Estimated by a model fitted to DFT

{"formula": "Zr3O(11-23) (R-3c)/LaMg(110) (Pm-3m)", "xc": "estimated r²SCAN+rVV10", "W_sep [J/m2]": 2.25}
{"formula": "Fm-3m ScSb(100) on I4/m Ti5Se4(110)", "xc": "estimated r²SCAN+rVV10", "W_sep [J/m2]": 0.74}
{"formula": "Fd-3m ZnGa2O4(100) on Pnnm CaCl2(010)", "xc": "estimated r²SCAN+rVV10", "W_sep [J/m2]": 1.26}
{"formula": "V3Ge(100) (Pm-3n)/Co2B(101) (I4/mcm)", "xc": "estimated r²SCAN+rVV10", "W_sep [J/m2]": 4.57}
{"formula": "Pt(111) (Fm-3m)/WN(0001) (P-6m2)", "xc": "estimated r²SCAN+rVV10", "W_sep [J/m2]": 6.97}
{"formula": "Hf(0001) bonded to V-terminated SrVO3(001) (cubic perovskite type)", "xc": "estimated r²SCAN+rVV10", "remark": "this method has passed no lab check, and failed one on pairs that react", "W_sep [J/m2]": 3.56}
{"formula": "P6/mmm TaB2(0001) on Immm Nb3B4(001)", "xc": "estimated r²SCAN+rVV10", "W_sep [J/m2]": 4.97}
{"formula": "Mo(110) (Im-3m)/WP2(010) (Cmc2_1)", "xc": "estimated r²SCAN+rVV10", "W_sep [J/m2]": 3.39}
{"formula": "Fm-3m Co2FeAl(111) on Im-3m Li(110)", "xc": "estimated r²SCAN+rVV10", "W_sep [J/m2]": 2.46}
{"formula": "Al(001) bonded to YB2(10−11) (aluminium diboride type)", "xc": "estimated r²SCAN+rVV10", "remark": "this method has passed no lab check, and failed one on pairs that react", "W_sep [J/m2]": 2.6}
{"formula": "YAlO3(001) (Pnma)/GeS(001) (Pnma)", "xc": "estimated r²SCAN+rVV10", "W_sep [J/m2]": 0.55}
{"formula": "Cr(100) (Im-3m)/Bi4Se3(0001) (R-3m)", "xc": "estimated r²SCAN+rVV10", "W_sep [J/m2]": 2.32}
{"formula": "TiAlN2(001) (P4/mmm) [rock salt (100)]/As2Te3(100) (C2/m)", "xc": "estimated r²SCAN+rVV10", "remark": "this method failed a lab check: work of separation", "W_sep [J/m2]": 0.84}
{"formula": "PbF2(110) (Fm-3m)/Cs2HgO2(001) (I4/mmm)", "xc": "estimated r²SCAN+rVV10", "W_sep [J/m2]": 0.24}
{"formula": "Li(110) on Y2SiO5(001) (X2 oxyorthosilicate structure)", "xc": "estimated r²SCAN+rVV10", "remark": "this method failed a lab check: a work of adhesion's change between two substrates", "W_sep [J/m2]": 1.33}
{"formula": "Ta2C(01-11) (P-3m1)/LaGaO3(110) (Pnma)", "xc": "estimated r²SCAN+rVV10", "remark": "this method failed a lab check: work of separation", "W_sep [J/m2]": 2}